These calculated values have been blurred a little, so none is exact.

When the (As_Si + F_C) complex in 4H-silicon carbide (P63mc) is treated with approximate DFT-HSE06, the E_b (isolated defects minus complex) for Fermi energy at mid-gap is 0.66 eV.
Our approximate DFT-r2SCAN estimate of the dopant energy at the interface relative to that in bulk Al0.25Ga0.75As for an interstitial hydrogen atom at the interface of Al0.25Ga0.75As grown on (001)-oriented GaAs (1.56×10¹⁴ cm⁻²) is about 0.03 eV.
The approximate DFT-r2SCAN data give the transition level ε(+/0) measured from the VBM for La_Al in α-alumina (R-3c) as about 0.62 eV.
For Au migration by the interstitial mechanism in GeO2 (P42/mnm, rutile, charge +1), the [0 0 1] migration barrier expected from approximate DFT-HSE06 is about 0.67 eV.
The approximate r2SCAN+rVV10 with HSE06 band edges result for the Schottky barrier height for electrons of an indium(101) [I4/mmm]/lanthanum oxide (0001) [P-3m1] stack (remark: this method failed a lab check: a barrier's change between two metals on one substrate) is about 2.02 eV.
Using approximate DFT-HSE06, we find that the E_b (isolated defects minus complex) for neutral defects for the (C_Si + N_C) complex in 3C-silicon carbide (F-43m) is about 0.68 eV.
According to approximate DFT-r2SCAN, the maximum E_saddle among steps that move the dopant for Au migration by the vacancy mechanism in CoSi2 (Fm-3m, fluorite-type, on Co's site, paired with a vacancy of Co) equals about 2.72 eV.
With approximate DFT-r2SCAN, the maximum E_saddle among steps that move the dopant for vacancy-mediated nitrogen diffusion on the oxygen sublattice in θ-alumina (singly negative) (remark: At the highest saddle the closed shell isn't the lowest electronic state) is 3.76 eV.
Method: approximate DFT-r2SCAN; property: E_b (isolated defects minus complex) for As_N× + Ga_i• → (As_N–Ga_i)•; structure: the (As_N + Ga_i) complex in wurtzite gallium nitride (P63mc); value: 0.8 eV.
Checked the approximate r2SCAN+rVV10 with HSE06 band edges barrier height for holes going from SrCuAs to Sb2Te2Se for Sb2Te2Se(0001) [R-3m] covered by SrCuAs(0001) [P63/mmc] and got about 0.5 eV.
Our approximate DFT-HSE06 estimate of the metastable transition level ε(+/0) measured down from the CBM for the (F_O + N_O) complex in HZO (Pc, ordered alloy) is 3.35 eV.
The entry for the ruthenium aluminide (110)/ML MoSSe (S side down) junction records the approximate r2SCAN+rVV10 unrelaxed work of separation W_sep as about 1.15 J/m^2.
The approximate DFT-HSE06 data give the E_b (isolated defects minus complex) for neutral defects for the (Zr_Hf + V_O) complex in monoclinic hafnium oxide as 0.27 eV.
